All values below are estimates from a machine-learned model of what the named method would give, not calculations or measurements. Some random noise has been added.

Within estimated DFT-HSE06, the binding energy (positive if they attract) (between neutral defects) for arsenic replacing phosphorus complexed with hafnium replacing indium in indium phosphide (InP) comes to 0.5 eV.
With the estimated DFT-HSE06 functional, the pair binding energy for the nearest-neighbour pair of a single Sb atom replacing Mo and the Mo monovacancy in ML MoS2 (remark: all defects neutral) works out to about 0.9 eV.
Turning to the Ni-Au pair (Ni_Si–Au_i) in 4H-SiC, the estimated DFT-HSE06 pair binding energy (positive = bound) for neutral defects amounts to 3.5 eV.
The table lists the estimated DFT-HSE06 Eb (> 0 is attractive) for neutral pair from neutral constituents for Te on O's site next to interstitial Al in ceria (CeO2) (Fm-3m) as -0.2 eV.
Result for B on Zr's site next to interstitial Al in HfZrO4 (Pc, an ordered alloy), estimated DFT-HSE06 level, E_b for neutral pair from neutral constituents (positive if bound): about 6.6 eV.
The complex binding energy (positive if bound) for neutral pair from neutral constituents obtained with estimated DFT-HSE06 for the complex formed by oxygen-site hydrogen and hafnium-site zirconium (H_{O}–Zr_{Hf}) in monoclinic HfO2 (P2_1/c) is about 0.2 eV.
In the case of the tantalum–scandium complex (Ta_{i}–Sc_{i}) in disilicon dinitride oxide (Si2N2O) (Cmc21, no. 36), the complex binding energy (neutral pair from neutral constituents, positive means attraction) from estimated DFT-HSE06 is 1.13 eV.
Estimated DFT-HSE06 pairing energy (neutral defects, isolated defects minus complex) for a boron–hafnium defect pair (B$_{\mathrm{Al}}$–Hf$_{\mathrm{Al}}$) in alpha-Al$_2$O$_3$: 1.7 eV.
Evaluating the complex binding energy for neutral pair from neutral constituents (positive if bound) for B on W's site next to interstitial Cu in 2H-WS2 (P63/mmc) with estimated DFT-HSE06 gives about 2.1 eV.
Within the estimated DFT-HSE06 approximation, the E_b for neutral defects (energy released on pairing) for Ag on Cd's site next to interstitial Al in zinc-blende CdTe (F-43m) takes the value 1.67 eV.
The estimated DFT-HSE06 data give the pairing energy (isolated defects minus complex) for neutral defects for C on O's site next to Co on Sr's site in tetragonal SrTiO3 (I4/mcm) as 3.17 eV.
The estimated DFT-HSE06 functional places the binding energy (positive if they attract) (between neutral defects) for a pair made of P incorporated on the O sublattice and the Co interstitial in monoclinic zirconium dioxide (No. 14) at about 3.3 eV.
Estimated binding energy (positive if they attract) (between neutral defects) for a Cl–P defect pair (Cl_i–P_Ga) in CuAu-I ordered In0.5Ga0.5As (P-4m2, #115, ordered alloy) (estimated DFT-HSE06): about 0.4 eV.
Going by estimated DFT-HSE06, the binding energy Eb for neutral defects (positive = bound) for N on O's site next to interstitial Zn in α-Al2O3 (R-3c) should be 5.65 eV.
For Au on W's site next to C on W's site in 2H-WS2 (P63/mmc), the binding energy (positive if they attract) (between neutral defects) expected from estimated DFT-HSE06 is 1.2 eV.
